Machine-learning estimates, not calculations

R-3c Ni3C(01-12) on P-3c1 Mg4Nb2O9(0001) was studied in ML-r²SCAN+rVV10 (remark: this method failed a lab check: work of separation), where its work of separation (WoS) equals 1.92 J/m2. Within ML-r²SCAN+rVV10, rhombohedral NaNO₃(101̄1) grown on α-BiTaO₄(010) is found to have a work of separation (WoS) of 0.45 J/m2. B2 VTc(110) grown on ZrSi2-type HfGe₂(021) was studied in ML-r²SCAN+rVV10, where its work of separation (WoS) equals 3.54 J/m2. cubic FeCo(110) grown on tetragonal Bi₂O₂Te(103) was studied in ML-r²SCAN+rVV10 (remark: this method failed a lab check: work of separation), where its work of separation (WoS) equals 2.01 J/m2.